Machine-learning estimates, not calculations

At the surrogate r2SCAN+rVV10 level, the MnTiO3(10-14) [R-3]/NaNO3(10-14) [R-3c] interface shows a work of separation of 0.9 J/m².

According to surrogate r2SCAN+rVV10, Pnnm Ti2Se(100) on Im-3m V(100) has a work of separation of 3.6 J/m².

According to surrogate r2SCAN+rVV10, the Nb3B2(111) [P4/mbm]/TlI(111) [Cmcm] interface (remark: this method failed a lab check: work of separation) has a work of separation of 1.6 J/m².

According to surrogate r2SCAN+rVV10, the Mg3BN3(10-10) [P63/mmc]/BN(110) [F-43m] interface has a work of separation of 1.2 J/m².

At the surrogate r2SCAN+rVV10 level, Pm-3n Mo3Ga(110) on P3221 SiO2(10-11) (remark: this method failed a lab check: work of separation) shows a work of separation of 3.1 J/m².

According to surrogate r2SCAN+rVV10, the Mo(100) [Im-3m]/Nb2B3(010) [Cmcm] interface has a work of separation of 6.9 J/m².

At the surrogate r2SCAN+rVV10 level, R-3m Y2C(10-14) on Im-3m W(110) shows a work of separation of 2.9 J/m².

According to surrogate r2SCAN+rVV10, I-4 Ni3P(110) on R-3m NaScO2(10-14) (remark: this method failed a lab check: work of separation) has a work of separation of 0.8 J/m².

At the surrogate r2SCAN+rVV10 level, the CuAl2(101) [I4/mcm]/CaO(100) [Fm-3m] interface (remark: this method failed a lab check: work of separation) shows a work of separation of 0.9 J/m².

At the surrogate r2SCAN+rVV10 level, the V3Sb(100) [Pm-3n]/AlF3(01-12) [R-3c] interface (remark: this method failed a lab check: work of separation) shows a work of separation of 1.2 J/m².

At the surrogate r2SCAN+rVV10 level, the LaMg(100) [Pm-3m]/Ba2NF(0001) [R-3m] interface (remark: this method failed a lab check: work of separation) shows a work of separation of 0.9 J/m².

At the surrogate r2SCAN+rVV10 level, the MoP(0001) [P-6m2]/Y2C3(100) [I-43d] interface shows a work of separation of 3.1 J/m².

According to surrogate r2SCAN+rVV10, Y(0001) on MoO2(100) (tugarinovite structure) (remark: this method has passed no lab check, and failed one on pairs that react) has a work of separation of 3.3 J/m².

At the surrogate r2SCAN+rVV10 level, the Pt2Ge(10-10) [P-62m]/ScNbO4(010) [P2/c] interface (remark: this method failed a lab check: work of separation) shows a work of separation of 0.9 J/m².

According to surrogate r2SCAN+rVV10, P4/nmm PaAs2(001) on P4/nmm ZrSiS(001) has a work of separation of 0.4 J/m².

At the surrogate r2SCAN+rVV10 level, the Ta(110) [Im-3m]/Y2C3(100) [I-43d] interface shows a work of separation of 3 J/m².